# Machine-learning estimates for known or invented materials

We ran ML-r2SCAN+rVV10 with HSE06 band edges on the rock-salt LiF(100)/orthorhombic SiS2(100) heterojunction, lattice match 2 and found that its valence band offset E_v(LiF) − E_v(SiS2) is -2.59 eV.
When the wurtzite-stannite Cu2MgSiSe4(010)/cubic InP(110) heterojunction is calculated with ML-r2SCAN+rVV10 with HSE06 band edges, the valence band offset E_v(Cu2MgSiSe4) − E_v(InP) is -0.09 eV.
We ran ML-r2SCAN+rVV10 with HSE06 band edges on the rhombohedral RbErO2(0001)/cubic GaSb(110) heterojunction (remark: 4f levels left out) and found that its valence band offset E_v(RbErO2) − E_v(GaSb) is -0.20 eV.
We ran ML-r2SCAN+rVV10 with HSE06 band edges on the perovskite KTaO3(110)/cubic In2S3(100) heterojunction, lattice match 2 and found that its valence band offset E_v(KTaO3) − E_v(In2S3) is -1.41 eV.
We ran ML-r2SCAN+rVV10 with HSE06 band edges on the trigonal MgBr2(0001)/rhombohedral RbTmS2(10-14) heterojunction (remark: 4f levels left out) and found that its valence band offset E_v(MgBr2) − E_v(RbTmS2) is -2.85 eV.
When the cubic InP(110)/rhombohedral RbTbS2(10-14) heterojunction is calculated with ML-r2SCAN+rVV10 with HSE06 band edges (remark: 4f levels left out), the valence band offset E_v(InP) − E_v(RbTbS2) is 0.92 eV.
When the tetragonal CuInS2(110)/hexagonal ZnO(0001)A heterojunction is calculated with ML-r2SCAN+rVV10 with HSE06 band edges, the valence band offset E_v(CuInS2) − E_v(ZnO) is 1.48 eV.
When the trigonal GaPO4(0001)/hexagonal Al5C3N(0001) heterojunction is calculated with ML-r2SCAN+rVV10 with HSE06 band edges, the valence band offset E_v(GaPO4) − E_v(Al5C3N) is -3.46 eV.
We ran ML-r2SCAN+rVV10 with HSE06 band edges on C2/m BaBiO3(010) on I-42d CuInSe2(101) and found that its valence band offset E_v(BaBiO3) − E_v(CuInSe2) is -0.12 eV.
When R-3m RbLaS2(0001) on I41/amd TbVO4(100) is calculated with ML-r2SCAN+rVV10 with HSE06 band edges (remark: 4f levels left out), the valence band offset E_v(RbLaS2) − E_v(TbVO4) is 3.88 eV.
We ran ML-r2SCAN+rVV10 with HSE06 band edges on the pyrite-type PtAs2(100)/cubic ZnSe(110) heterojunction and found that its valence band offset E_v(PtAs2) − E_v(ZnSe) is 0.74 eV.
When the cubic CaF2(110)/tetragonal BaTiO3(110) heterojunction, lattice match 3 is calculated with ML-r2SCAN+rVV10 with HSE06 band edges, the valence band offset E_v(CaF2) − E_v(BaTiO3) is -3.10 eV.
When I4/mmm La2O2Te(101) on P3221 SiO2(10-10) is calculated with ML-r2SCAN+rVV10 with HSE06 band edges, the valence band offset E_v(La2O2Te) − E_v(SiO2) is 3.88 eV.
We ran ML-r2SCAN+rVV10 with HSE06 band edges on the B1 NaI(100)/tetragonal KInTe2(211) heterojunction and found that its valence band offset E_v(NaI) − E_v(KInTe2) is -1.33 eV.
When C2/c Cs2PaF7(001) on Fm-3m NdN(100) is calculated with ML-r2SCAN+rVV10 with HSE06 band edges (remark: 4f levels left out), the valence band offset E_v(Cs2PaF7) − E_v(NdN) is -5.44 eV.
When the cubic CaF2(111)/rhombohedral RbLuSe2(0001) heterojunction is calculated with ML-r2SCAN+rVV10 with HSE06 band edges, the valence band offset E_v(CaF2) − E_v(RbLuSe2) is -7.25 eV.
We ran ML-r2SCAN+rVV10 with HSE06 band edges on Fm-3m LuN(100) on Fd-3m Ge(111), fit 2 and found that its valence band offset E_v(LuN) − E_v(Ge) is -0.70 eV.
When F-43m CdTe(110) on Ia-3 Gd2O3(110) is calculated with ML-r2SCAN+rVV10 with HSE06 band edges (remark: 4f levels left out), the valence band offset E_v(CdTe) − E_v(Gd2O3) is 1.55 eV.
When the rhombohedral KLuS2(10-14)/monoclinic PrCuS2(001) heterojunction is calculated with ML-r2SCAN+rVV10 with HSE06 band edges (remark: 4f levels left out), the valence band offset E_v(KLuS2) − E_v(PrCuS2) is -0.57 eV.
When the apatite Ca5P3O12F(0001)/trigonal SiO2(10-10) heterojunction is calculated with ML-r2SCAN+rVV10 with HSE06 band edges, the valence band offset E_v(Ca5P3O12F) − E_v(SiO2) is 0.97 eV.
When the tetragonal HfO2(001)/cubic MgSe2(100) heterojunction is calculated with ML-r2SCAN+rVV10 with HSE06 band edges, the valence band offset E_v(HfO2) − E_v(MgSe2) is -3.24 eV.
We ran ML-r2SCAN+rVV10 with HSE06 band edges on the cubic CdTe(111)B/monoclinic Te2O5(001) heterojunction, lattice match 3 and found that its valence band offset E_v(CdTe) − E_v(Te2O5) is 2.63 eV.
We ran ML-r2SCAN+rVV10 with HSE06 band edges on the monoclinic As2Te3(201)/hexagonal BN(0001) heterojunction and found that its valence band offset E_v(As2Te3) − E_v(BN) is 1.85 eV.
We ran ML-r2SCAN+rVV10 with HSE06 band edges on Pna21 ZnGeN2(010) on Pbca HfO2(010) and found that its valence band offset E_v(ZnGeN2) − E_v(HfO2) is 1.54 eV.
When P41212 SiO2(100) on Cmc21 Rb2S3(100) is calculated with ML-r2SCAN+rVV10 with HSE06 band edges, the valence band offset E_v(SiO2) − E_v(Rb2S3) is -3.95 eV.
When the cubic BeS(111)A/cubic MgSe(100) heterojunction is calculated with ML-r2SCAN+rVV10 with HSE06 band edges, the valence band offset E_v(BeS) − E_v(MgSe) is -0.60 eV.
We ran ML-r2SCAN+rVV10 with HSE06 band edges on the cubic ZnSe(110)/orthorhombic SnS(100) heterojunction and found that its valence band offset E_v(ZnSe) − E_v(SnS) is -1.15 eV.
When the cubic AgBr(100)/2H-AgAlO2(11-20) heterojunction, lattice match 2 is calculated with ML-r2SCAN+rVV10 with HSE06 band edges, the valence band offset E_v(AgBr) − E_v(AgAlO2) is 0.40 eV.
We ran ML-r2SCAN+rVV10 with HSE06 band edges on P-4m2 AlInP2(112) [zincblende (110)] on P-3m1 BaMg2Bi2(10-11) and found that its valence band offset E_v(AlInP2) − E_v(BaMg2Bi2) is -1.33 eV.
We ran ML-r2SCAN+rVV10 with HSE06 band edges on the tetragonal Cu2S(101)/cubic LiCl(100) heterojunction and found that its valence band offset E_v(Cu2S) − E_v(LiCl) is 2.86 eV.
When the hexagonal CdSe(10-10)/kesterite Cu2ZnSnS4(100) heterojunction is calculated with ML-r2SCAN+rVV10 with HSE06 band edges, the valence band offset E_v(CdSe) − E_v(Cu2ZnSnS4) is -0.35 eV.
When R-3c PrAlO3(01-12) on Pbcn AlTaO4(010), fit 2 is calculated with ML-r2SCAN+rVV10 with HSE06 band edges (remark: 4f levels left out), the valence band offset E_v(PrAlO3) − E_v(AlTaO4) is 0.96 eV.